# Approximate values from a learned model for real and hypothetical materials

Task: estimate the ML-r2SCAN+rVV10 result for LiCSO3F3 (P21/c) (at 300 K).
Answer: lattice contribution to thermal conductivity in the isotopically pure limit 1.33 W m⁻¹ K⁻¹

Q: What does ML-r2SCAN give for ordered CaAl₂Zn₂Te₄.₅S₀.₅ (P-1, no. 2) (temperature: 300)?
A: The isotopically pure average lattice thermal conductivity at room temperature (r2SCAN, BTE) is 1.19 W m⁻¹ K⁻¹.

Q: What does ML-r2SCAN give for Ba₃HfIn₃Cu₂I₃O₂₃ (C2/c, no. 15) (T/K = 300)?
A: The lattice contribution to thermal conductivity in the isotopically pure limit is 2.78 W m⁻¹ K⁻¹.

Q: What does ML-r2SCAN give for LaIn4Si4TeP3S3 (P21/c) (at 300 K)?
A: The lattice contribution to thermal conductivity in the isotopically pure limit is 1.96 W m⁻¹ K⁻¹.

Task: estimate the ML-r2SCAN+rVV10 result for Mg₂SbI (I-42d, no. 122) (temperature: 300).
Answer: isotopically pure average lattice thermal conductivity at room temperature (r2SCAN, BTE) 1.37 W m⁻¹ K⁻¹

Q: What does ML-r2SCAN+U give for BiCoMn₂O₆ (P2₁3, no. 198) (T/K = 300)?
A: The lattice contribution to thermal conductivity in the isotopically pure limit is 3.6 W m⁻¹ K⁻¹.

Q: What does ML-r2SCAN+U give for Ba₃Fe₂O₆ (I4/mmm, no. 139) (T/K = 300)?
A: The lattice contribution to thermal conductivity in the isotopically pure limit is 4.6 W m⁻¹ K⁻¹.

Q: What does ML-r2SCAN give for CuAlCr4Se8 (F-43m) (at 300 K)?
A: The lattice contribution to thermal conductivity in the isotopically pure limit is 10.5 W m⁻¹ K⁻¹.

Task: estimate the ML-r2SCAN result for CuMg₂InS₄ (I-42m, no. 121).
Answer: isotopically pure average lattice thermal conductivity at room temperature (r2SCAN, BTE) 8.3 W m⁻¹ K⁻¹

Task: estimate the ML-r2SCAN+rVV10 result for Mn2SnS6 (C2/m) (at 300 K).
Answer: lattice contribution to thermal conductivity in the isotopically pure limit 16.5 W m⁻¹ K⁻¹

Task: estimate the ML-r2SCAN result for InSbTeSe₂ (R3m, no. 160) (temperature: 300).
Answer: isotopically pure average lattice thermal conductivity at room temperature (r2SCAN, BTE) 1.02 W m⁻¹ K⁻¹

Task: estimate the ML-r2SCAN result for SrTm₂O₄ (Cmcm, no. 63).
Answer: isotopically pure average lattice thermal conductivity at room temperature (r2SCAN, BTE) 9.0 W m⁻¹ K⁻¹